Surrogate-model predictions

Calculations on the Br-on-O substitution directly beside Si at a site normally held by Cu in Cu2O (Pn-3m) with surrogate HSE06 (remark: shallow levels aren't counted) yield a position of the +1/0 level above the VBM of 0.43 eV.
With surrogate HSE06, we obtain for the Ge_Al-Ta_La pair in rhombohedral LaAlO3 (remark: shallow levels aren't counted) a ε(0/-1) above the valence band maximum of 4.98 eV.
Calculations on the Re_Ga-S_N pair in wurtzite GaN (P63mc) with ML-HSE06 (remark: shallow levels aren't counted) yield a +2/+1 ionization level above the VBM of 1.75 eV.
With ML-HSE06, we obtain for a V_O vacancy next to a nitrogen atom at an interstitial site in monoclinic HfO2 (P21/c) a binding energy of the complex formed via v_O(+2) + N_i(+2) → v_O–N_i(+4) of -0.22 eV.
Calculations on Li at an interstitial site and the La_Zn substitutional defect side by side in zincite (ZnO) with surrogate HSE06 yield a binding energy for all-neutral constituents of -0.37 eV.
Calculations on C on S's site next to C on S's site in zinc-blende ZnS with ML-estimated HSE06 yield a binding energy (positive if they attract) (C_S(0) + C_S(+2) → C_S–C_S(+2)) of 2.19 eV.
With ML-r2SCAN, we obtain for Pt migration by the vacancy mechanism in Si (Fd-3m) (diamond-cubic, on Si's site, paired with a vacancy of Si, charge +1) a migration barrier of 1.39 eV.
With surrogate HSE06, we obtain for a N_i interstitial beside a vacant Sr site in tetragonal SrTiO3 (I4/mcm) an energy released by the reaction v_Sr(-2) + N_i(-1) → v_Sr–N_i(-3) of 0.37 eV.
Calculations on a single W atom replacing Si and a vacancy left by a missing Si atom side by side in zircon-type ZrSiO4 with ML-predicted HSE06 (remark: shallow levels aren't counted) yield a +2/+1 ionization level above the VBM of 1.27 eV.
With ML-predicted HSE06, we obtain for interstitial F directly beside La on the Si sublattice in zinc-blende SiGe (F-43m) (an ordered alloy) (remark: shallow levels aren't counted) a 0/-1 thermodynamic level (from VBM) of 0.62 eV.
Calculations on the I_O-Sc_Mg complex in rock-salt MgO with ML-estimated HSE06 yield a binding energy when E_F lies at the conduction band's bottom of 0.87 eV.
Calculations on the V_Si-Cl_i pair in 4H-SiC with estimated HSE06 yield a binding energy (Fermi level at mid-gap) of 3.93 eV.
Calculations on the H interstitial directly beside an interstitial N atom in 2H-MoS2 with ML-predicted HSE06 yield an energy released by the reaction H_i(+1) + N_i(-1) → H_i–N_i(0) of 2.3 eV.
With ML-HSE06, we obtain for the Fe_Al–V_Al complex in charge state -4 in Al2O3 (θ-phase) a migration barrier of 2.4 eV.
With estimated HSE06, we obtain for Mo replacing an In atom paired with Mo at an In site in bixbyite In2O3 a fixed-charge binding energy (q = +3) of -0.38 eV.
With ML-predicted r2SCAN, we obtain for vacancy-mediated O_Mo (V_Mo partner) in Mo (bcc) an activation energy for migration of 1.32 eV.